At the ML-DFT-r2SCAN level, Ti2TaB4 (Immm) shows a predicted band gap of 0.00 eV.
According to ML-DFT-r2SCAN, YB6 (Pm-3m) has a predicted band gap of 0.00 eV.
At the ML-r²SCANh level, K2Cu3O4 (C2/m) shows a predicted band gap of 1.91 eV.
According to ML-DFT-r2SCAN, Cs2AgGa3Al4S12 (P21) has a predicted band gap of 3.21 eV.
According to ML-DFT-r2SCAN, Rb2Pd(NO2)2F2 (Cmce) has a predicted band gap of 1.86 eV.
According to ML-DFT-r2SCAN, Sc4Zr2HfN8 (C2/m) has a predicted band gap of 0.44 eV.
At the ML-r²SCAN+rVV10 level, NiAu2As2 (P21/m) shows a predicted band gap of 0.00 eV.
According to ML-DFT-r2SCAN, Hf3Mg3Ni4Sn4W (I41md) has a predicted band gap of 0.00 eV.
According to ML-r²SCANh, Pb2Tl5Ta17O54 (P212121) has a predicted band gap of 2.50 eV.
According to ML-DFT-r2SCAN, Mg4Co2TiO8 (I4/mmm) has a predicted band gap of 0.93 eV.
At the ML-r²SCAN+U level, Tutton salt K2Mg(SeO4)2·6H2O shows a predicted band gap of 4.91 eV.
According to ML-r²SCAN+rVV10, Sr4CoIn (C2/m) has a predicted band gap of 0.00 eV.
At the ML-r²SCAN+rVV10 level, Ba4AgTe3 (Pmmm) shows a predicted band gap of 0.00 eV.
According to ML-DFT-r2SCAN, FrRbSe2O6F2 (Pnma) has a predicted band gap of 4.41 eV.
According to ML-r²SCAN+U, SrMo2(VO4)3 (R-3c) has a predicted band gap of 0.00 eV.
At the ML-r²SCAN+rVV10 level, Rb3YAc2Te6 (C2/m) shows a predicted band gap of 2.06 eV.